Surrogate-model predictions

Fm-3m Ni(111) on P4/mmm NbIr(110) by estimated r²SCAN+rVV10 => work of separation W_sep 4.95 J/m2
AuZn(100)/HfRu(110) by estimated r²SCAN+rVV10 => work of separation W_sep 3.44 J/m2